Machine-learning estimates (not first-principles results)

| Crystal | Symmetry | Functional | Δn(589 nm) |
|---|---|---|---|
| MgScInTe3P2S5 | P-1, No. 2 | ML-r2SCAN+rVV10 shifted to the HSE06 gap | 0.70 |
| Na4ZnP2S8 | P-1 | ML-r2SCAN shifted to the HSE06 gap | 0.112 |
| Zn4Si2Sb2Se11 | C2/c, No. 15 | ML-r2SCAN+rVV10 shifted to the HSE06 gap | 0.27 |
| Na4SrI6 | Cmcm | ML-r2SCAN+rVV10 shifted to the HSE06 gap | 0.0130 |
| Sr2CoGa2O6 | C2/m, No. 12 | ML-r2SCAN+U shifted to the HSE06 gap | 0.045 |
| Na2AgNpBr6 | R3, No. 146 | ML-r2SCAN+rVV10 shifted to the HSE06 gap | 0.0080 |
| CaY2BeO5 | P21, No. 4 | ML-r2SCAN shifted to the HSE06 gap | 0.0251 |
| Ca2MnHfO6 | P21/c | ML-r2SCAN+U shifted to the HSE06 gap | 0.0139 |
| Au4AtBr3 | Cmm2, No. 35 | ML-r2SCAN+rVV10 shifted to the HSE06 gap | 0.216 |
| BaZnBe2(ScO3)2F2 | P-3, No. 147 | ML-r2SCAN shifted to the HSE06 gap | 0.037 |
| Bi2NiO5 | Pbca, No. 61 | ML-r2SCAN shifted to the HSE06 gap | 0.40 |
| Er6Ti3Mn10Co9O50 | R3, No. 146 | ML-r2SCAN+U shifted to the HSE06 gap | 0.072 |
| Rb2SnBr2Cl4 | I4/mmm, No. 139 | ML-r2SCAN+rVV10 shifted to the HSE06 gap | 0.053 |
| NiPdCuF6 | P42nm, No. 102 | ML-r2SCAN shifted to the HSE06 gap | 0.045 |
| K2HfSc2Sb2S11 | P3m1 | ML-r2SCAN+rVV10 shifted to the HSE06 gap | 0.41 |
| CsThReN4 | P21/m, No. 11 | ML-r2SCAN shifted to the HSE06 gap | 0.238 |
| Ca3In3N5 | P-1, No. 2 | ML-r2SCAN shifted to the HSE06 gap | 0.213 |
| C18H16NiN5O4 | P-1 | ML-r2SCAN+rVV10 shifted to the HSE06 gap | 0.37 |
| BaInOF3 | P21/c, No. 14 | ML-r2SCAN shifted to the HSE06 gap | 0.035 |
| CsNp(SO4)2 | P-3, No. 147 | ML-r2SCAN shifted to the HSE06 gap | 0.0127 |
| Sr4SnAs4 | P42/nmc, No. 137 | ML-r2SCAN+rVV10 shifted to the HSE06 gap | 0.153 |
| YZrONS | P3m1, No. 156 | ML-r2SCAN shifted to the HSE06 gap | 0.059 |
| NaCaMn2Pt3O9 | P-1 | ML-r2SCAN+U shifted to the HSE06 gap | 0.67 |
| C11H8BrGa3O | P-1 | ML-r2SCAN+rVV10 shifted to the HSE06 gap | 0.30 |
| PaMn4Cr3WO14 | P1, No. 1 | ML-r2SCAN+U shifted to the HSE06 gap | 0.149 |
| V2GaHO6 | Pc, No. 7 | ML-r2SCAN+U+rVV10 shifted to the HSE06 gap | 0.147 |
| Cd4PS2Cl | P-1, No. 2 | ML-r2SCAN+rVV10 shifted to the HSE06 gap | 0.076 |
| La2MnGeO6 | P-1, No. 2 | ML-r2SCAN+U shifted to the HSE06 gap | 0.039 |
| RaMg3Mn2O8 | P4mm | ML-r2SCAN+U shifted to the HSE06 gap | 0.077 |
| RaBiNiRuO6 | I-4, No. 82 | ML-r2SCAN+U shifted to the HSE06 gap | 0.27 |
| LaCu3Se3 | P-31m, No. 162 | ML-r2SCAN shifted to the HSE06 gap | 0.30 |
| LiAgTiF6 | P-31c, No. 163 | ML-r2SCAN+rVV10 shifted to the HSE06 gap | 0.0177 |